Surrogate-model predictions

According to estimated hybrid DFT (HSE06), a Ca atom occupying a Hf lattice site complexed with a Cu atom occupying a Hf lattice site in m-HfO2 (remark: shallow levels aren't counted) has an E(-/2-) - E_VBM of 1.66 eV.
At the ML-predicted hybrid DFT (HSE06) level, a Cu atom occupying a C lattice site complexed with a N atom occupying a C lattice site in 4H-SiC (remark: shallow levels aren't counted) shows an E(-/2-) - E_VBM of 2.34 eV.